Estimated by a model fitted to DFT

Ga on the Ti sublattice in the first coordination shell of one Ni atom in an interstitial position in rutile TiO2 was studied in surrogate HSE06, where its binding energy associated with Ga_Ti(0) + Ni_i(+2) → Ga_Ti–Ni_i(+2) equals 0.34 eV.
Within ML-estimated HSE06, a complex of a beryllium atom at an interstitial site and an extra, interstitial iron atom in cubic diamond (C) is found to have a binding energy (positive if they attract) (Be_i(0) + Fe_i(0) → Be_i–Fe_i(0)) of 1.6 eV.
The 1NN complex of one K atom in place of a host Al atom with interstitial F in alpha-Al2O3 was studied in surrogate HSE06, where its binding energy (attraction positive) for K_Al(+1) + F_i(+1) → K_Al–F_i(+2) equals 1.43 eV.
W on Zr's site next to a vacancy of Hf in HfZrO4 (space group Pc) (an ordered alloy) was studied in ML-estimated HSE06, where its binding energy (Fermi level at the conduction band's bottom) equals -1.31 eV.
Within estimated HSE06, As on Hf's site next to interstitial H in monoclinic HfO2 is found to have a fixed-charge binding energy for As_Hf(+1) + H_i(+1) → As_Hf–H_i(+2) of 0.2 eV.
O on N's site next to Y on Ga's site in α-GaN was studied in ML-HSE06, where its pair binding energy for a Fermi level at the valence band's top equals 0.45 eV.
Within surrogate HSE06, In occupying one Si site paired with the N interstitial at nearest-neighbour distance in diamond cubic Si (space group Fd-3m) is found to have a binding energy, neutral complex from neutral partners of 1.45 eV.
Within ML-estimated HSE06, Re at a site normally held by C and a single N atom replacing C on neighbouring sites in 4H-SiC is found to have a fixed-charge binding energy (q = 0) of 0.82 eV.